Surrogate-model predictions for possibly hypothetical materials (not simulated directly).

TmN5 in P21/m
functional: ML-r2SCAN shifted to the HSE06 gap
direct-transition absorption onset at α = 10 × 10⁴ cm⁻¹: 4.29 eV

Ba3S2Se in Immm
functional: ML-r2SCAN+rVV10 shifted to the HSE06 gap
direct-transition absorption onset at α = 10 × 10⁴ cm⁻¹: 3.51 eV